Predictions of a model fitted to DFT for possibly hypothetical materials (not calculations)

ML-r2SCAN run on CoLu electrode on a-ZrO2, interfacial oxygen 7 nm⁻² (remark: a learned potential made the glass) finished: unrelaxed work of separation = 3.81 J/m²
ML-r2SCAN+rVV10 run on Zn(0001) coating on MoB2(01−12) (rhombohedral MoB2 type) (remark: this method failed a lab check) finished: work of separation = 2.52 J/m²
ML-HSE06 run on Tl9SmTe6 (I4/m) finished: electronic permittivity = 15.4
ML-r2SCAN+rVV10 run on ClCsF3Sb (P-1) finished: mean lattice thermal conductivity with one isotope of each element at 300 K by the Boltzmann equation in r2SCAN = 0.66 W/(m K)
ML-PBEsol run on Ag3HfSc4 (P4/mmm) finished: predicted band gap = 0.00 eV
ML-r2SCAN+rVV10 run on Fm-3m YB12(110) on P42/mnm ZnSb2O6(100) (remark: this method failed a lab check) finished: work of separation = 3.61 J/m²
ML-r2SCAN run on GaMnSr (P-6m2) finished: bulk modulus = 40.3 GPa
ML-r2SCANh run on BaN4TiY2 (Cmcm) finished: static dielectric constant = 25.0
ML-r2SCAN+rVV10 with HSE06 band edges run on Bi(0001) coating on Bi2O3(010) (bismite type) finished: electron barrier = 1.39 eV
ML-HSE06 run on Rb4NaF6 (R-3c) finished: predicted band gap = 0.00 eV
ML-r2SCAN run on YCu5/GaN(0001) Schottky contact finished: interface energy = 0.85 J/m²
ML-r2SCAN run on AgCd2InS4(010) (Cm) finished: surface energy = 0.41 J/m²
ML-r2SCAN run on AlGaMnPd (R3) finished: shear modulus = 54 GPa
ML-r2SCAN run on KScTe7Tm2 (P-3m1) finished: shear modulus = 11.3 GPa
ML-r2SCAN+rVV10 with HSE06 band edges run on Al(100)/1L-SnSe contact (remark: this method failed a lab check) finished: electron barrier = 0.70 eV
ML-HSE06 run on Al3Au6B8O4Sn3 (I-4) finished: predicted band gap = 0.00 eV